Estimated by a model fitted to DFT

α-alumina in R-3c, defect pair of Ge on the Al site and Li on the Al site
functional: ML-HSE06
binding energy (isolated defects minus complex) for Ge_Al^+ + Li_Al^+ -> (Ge_Al-Li_Al)^2+: 0.03 eV

4H-silicon carbide, defect pair of Cl on the C site and S on the C site
functional: ML-estimated HSE06
binding energy (isolated defects minus complex) for neutral defects: 0.72 eV